Estimated by a model fitted to DFT

surrogate HSE06 run on bulk hexagonal BN, C in place of one B atom next to a Ge_B substitution (remark: shallow levels aren't counted) finished: 0/-1 level relative to the VBM = 4.88 eV
ML-predicted HSE06 run on Hf0.5Zr0.5O2 in hafnia's polar orthorhombic form, with Hf and Zr in alternate (001) planes, Sc on Hf's site next to interstitial Cu finished: binding energy (positive if they attract) (Sc_Hf(-1) + Cu_i(+1) → Sc_Hf–Cu_i(0)) = 0.43 eV
estimated HSE06 run on zinc-blende SiGe (F-43m), potassium on the silicon site next to nitrogen at a germanium site, an ordered alloy (remark: shallow levels aren't counted) finished: ε(0/-1) above the valence band maximum = 0.48 eV
ML-estimated HSE06 run on 4H-SiC, Ru-on-C substitution in the first coordination shell of Sr on the Si sublattice (remark: shallow levels aren't counted) finished: location of ε(-1/-2) above the valence band edge = 2.98 eV
surrogate r2SCAN run on HfO2 (Pca21), migration of interstitial Fe, polar orthorhombic, charge +2 finished: migration barrier = 2.69 eV
estimated HSE06 run on anatase TiO2, Al at a site normally held by Ti with Y at a site normally held by Ti as its nearest neighbour (remark: shallow levels aren't counted) finished: 0/-2 level relative to the VBM = 1.25 eV
estimated HSE06 run on zincblende ZnS, complex formed by vanadium in an interstitial position and a F substitutional on S finished: binding energy (positive if they attract) (F_S(-1) + vanadium_i(+1) → F_S–vanadium_i(0)) = 1.66 eV
ML-estimated HSE06 run on zinc-blende ZnSe, La_Zn-N_i pair finished: binding energy of the neutral pair = 2.17 eV
ML-HSE06 run on alpha-Al2O3, single In atom replacing Al directly beside the Ge_Al substitutional defect (remark: shallow levels aren't counted) finished: thermodynamic -1/-3 level above the valence band = 7.67 eV
ML-HSE06 run on wurtzite AlN, Fe_Al-Mn_Al pair finished: binding energy (positive if they attract) (Fe_Al(0) + Mn_Al(-1) → Fe_Al–Mn_Al(-1)) = 0.29 eV
ML-HSE06 run on beta-Si3N4 (P63/m), one K atom in an interstitial position as a nearest neighbour of P at a site normally held by N finished: binding energy (attraction positive) for P_N(0) + K_i(-1) → P_N–K_i(-1) = 1.12 eV
estimated HSE06 run on hexagonal La2O3, interstitial Mn as a nearest neighbour of substitutional Si on the O site finished: binding energy in the neutral charge state = 1.58 eV